Surrogate-model predictions

compound  method  remark  work of separation W_sep [J m-2]
monoclinic CuAl(11-2)/WC-type MoP(0001) stack  estimated r²SCAN+rVV10  -  4.06
cubic GeTe(100)/hexagonal CaAgP(10-10) stack  estimated r²SCAN+rVV10  -  1.28
hexagonal ZrNi3(0001)/rhombohedral RbLaSe2(0001) stack  estimated r²SCAN+rVV10  this method failed a lab check: work of separation  0.35
P-6m2 MoP(10-10) on Pbam Ti9Se2(010)  estimated r²SCAN+rVV10  -  2.62
Pmmn Cu3Al(001) on P63/mmc Ti2AlN(0001)  estimated r²SCAN+rVV10  -  4.28
cubic LaTe(100)/Chevrel-phase Mo3Te4(10-11) stack  estimated r²SCAN+rVV10  -  1.28
A15 Nb3Au(110)/cubic Nb3Ge(100) stack  estimated r²SCAN+rVV10  -  4.52
hexagonal SrAgP(10-14)/cubic RbCaF3(100) stack  estimated r²SCAN+rVV10  -  0.88
In(101)/CoO-terminated PtCoO2(01−11)  estimated r²SCAN+rVV10  this method has passed no lab check, and failed one on pairs that react  2.05
trigonal SrMg2As2(10-11)/orthorhombic BaZnF4(010) stack  estimated r²SCAN+rVV10  -  0.5
δ-Ni2Si(101)/CsCl-type SmRh(111) stack  estimated r²SCAN+rVV10  -  3.47
tetragonal MoO2(101)/FeB-type ZrGe(010) stack  estimated r²SCAN+rVV10  -  2.43